* Ba2MnHfO6 (Fm-3m): ML-r²SCAN+U mh* 2.3 m0
* Ta(110) deposited on scheelite-structured CaMoO4(112): ML-r²SCAN+rVV10 with HSE06 band edges n-SBH 0.6 eV
* Ga10P6Te7S77 glass: ML-r²SCAN+rVV10 (remark: a learned potential made the glass) ρ 2.7 g/cm^3
* RbK2LuV2O8 (P-3m1), (0001) facet, from the bulk band edges: ML-r²SCAN ionization potential (IP) 6.3 eV
* SrVN2 (P21/c), (001) facet, from the bulk band edges: ML-r²SCAN ionization potential (IP) 2.6 eV
* KMgInBr6 (P-31c), (0001) facet: ML-r²SCAN surface formation energy 0.1 J/m²
* amorphous Mg34Zn34Sn32 oxide: ML-r²SCAN+rVV10 (remark: a learned potential made the glass) energy of formation from the elements -2.0 eV atom⁻¹
* C11H6ClMnO4S (P-1): ML-r²SCAN+rVV10 mh* 20 m0
* amorphous Sb29Ge25Se14Te32: ML-r²SCAN+rVV10 (remark: a learned potential made the glass) ρ 5.6 g/cm^3
* AgCu2NbSe4 (P-42m), Se_Nb, under the most favorable growth conditions for the defect: ML-r²SCAN+rVV10 with HSE06 band edges (remark: further charges may be stable) defect formation enthalpy with the Fermi energy at midgap 1.6 eV
* MgAl2Se4 (R-3m), Ba_Mg: ML-DD-RSH-CAM (remark: further charges may be stable) (0/-1) charge transition level above the VBM 2.6 eV
* U2V2C3 (R32), (21-31) surface: ML-GGA-PBEsol electron work function 3.3 eV
* TlZn2AuO4 (R-3m): ML-r²SCAN modulus of rigidity (G) 33 GPa
* BaMgH4 (P21/c), (100) facet: ML-r²SCAN ionization potential (IP) 5.1 eV
* 65.5Y2O3·23MgO·11.5Ga2O3 glass: ML-r²SCAN (remark: a learned potential made the glass) total dielectric constant (electronic + ionic) 17
* single-layer GaTe supported on HfSiS: ML-r²SCAN+rVV10 ideal work of separation (unrelaxed) 0.3 J/m²
* VAlIn (P1): ML-r²SCAN bare plasma frequency ωpl 2.1 eV
* In0.5Al0.5As0.5625P0.4375/Al0.5Ga0.5As0.625Sb0.375, strained to Al0.75Ga0.25Sb (110): ML-HSE06 + spin-orbit coupling (remark: this method failed a lab check) valence band offset ΔEv (positive if lower in Al0.5Ga0.5As0.625Sb0.375) -0.4 eV
* GeAs4Se8 (F-43m): ML-r²SCAN and r²SCAN+rVV10 high-frequency dielectric constant 14
* NaHoS2(0001) deposited on MgAl2C2(0001): ML-r²SCAN+rVV10 (remark: this method failed a lab check) interfacial work of separation 0.3 J/m²
* MgTi2O5(001) deposited on Ca2Si(001): ML-r²SCAN+rVV10 (remark: this method failed a lab check) interfacial work of separation 1.5 J/m²
* Y2O2Te (P63/mmc), temperature: 300: ML-r²SCAN+rVV10 directionally averaged lattice thermal conductivity κl at 300 K for a monoisotopic composition (Peierls–Boltzmann equation, r2SCAN) 11 W/(m K)
* Fe3B2Rh17 (I-42m), (102) facet: ML-r²SCAN electron work function 4.8 eV
* Ag(110) deposited on YAlO3(100): ML-r²SCAN+rVV10 (remark: this method failed a lab check) interfacial work of separation 1.0 J/m²
* β-(InxGa1−x)2O3 (x = 0.125)/β-Al1.25In0.5Ga0.25O3, strained to β-AlIn0.5Ga0.5O3 (010): an ML model of a dielectric-dependent hybrid + spin-orbit coupling (remark: this method failed a lab check) conduction band offset ΔEc (positive if lower in β-In0.25Ga1.75O3) 0.6 eV
* Ca4Mn5Si5Pd6 (P4/mmm): ML-r²SCAN bulk modulus B0 88 GPa
* MgAl2O4 (I-4), (110) surface: ML-r²SCAN+rVV10 surface formation energy 1.7 J/m²
* AlPdIn (P63/mmc): ML-r²SCAN ΔHf -0.5 eV atom⁻¹
* ZnZrNb2O8 (P2), V_O: ML-r²SCAN with HSE06 band edges (remark: further charges may be stable) (+1/0) charge transition level above the VBM 3.8 eV
* Mo3Ge(111) deposited on CaSe(100): ML-r²SCAN+rVV10 (remark: this method failed a lab check) interfacial work of separation 1.5 J/m²
* CePd7Au4 (P-1), (-121) facet: ML-r²SCAN electron work function 4.6 eV
* TiAl on c-BN(110): ML-r²SCAN with HSE06 band edges (remark: this method failed a lab check) n-SBH 3.2 eV